| Compound | Space group | System | Theory | Remark | Result |
|---|---|---|---|---|---|
| TlLaSe2 | R-3m | La vacancy, in the growth that favours it most | ML-r²SCAN+rVV10 with HSE06 band edges | further charges may be stable | ΔHf (EF = E_VBM + Eg/2) -0.3 eV |
| In7GaP8 | F-43m | Fe on Ga's site, in the growth that favours it most | ML-r²SCAN+rVV10 with HSE06 band edges | further charges may be stable | ΔHf (EF = E_VBM + Eg/2) 1.2 eV |
| Dy₃S₂Cl₅ | Pnma | interstitial hydrogen (Hᵢ) | an ML model of the study of a defect (r²SCAN+rVV10, against HSE06's band edges) | further charges may be stable | energy of formation of the defect with the Fermi energy at the gap centre, in the growth limit that favours it 1.7 eV |
| Al₄C₂SeS | I4̄ | substitutional cobalt impurity at the aluminum site (Co_Al), in the growth that favours it most | ML-r²SCAN with HSE06 band edges | further charges may be stable | ΔHf (EF = E_VBM + Eg/2) 3.0 eV |
| AgHg2InS4 | Cm | Ni on In's site | an ML model of the study of a defect (r²SCAN+rVV10, against HSE06's band edges) | further charges may be stable | energy of formation of the defect with the Fermi energy at the gap centre, in the growth limit that favours it 0.9 eV |
| TbBi₂O₄Br | P4/mmm | substitutional tin impurity at the bismuth site (Sn_Bi), in the growth that favours it most | ML-r²SCAN with HSE06 band edges | further charges may be stable | ΔHf (EF = E_VBM + Eg/2) 1.2 eV |
| Sc4C3 | I-43d | P on C's site | an ML model of the study of a defect (r²SCAN+rVV10, against HSE06's band edges) | further charges may be stable | energy of formation of the defect with the Fermi energy at the gap centre, in the growth limit that favours it 1.6 eV |
| Na2MgSi5O12 | P2/c | Ga on Si's site, in the growth that favours it most | ML-r²SCAN with HSE06 band edges | further charges may be stable | ΔHf (EF = E_VBM + Eg/2) -0.1 eV |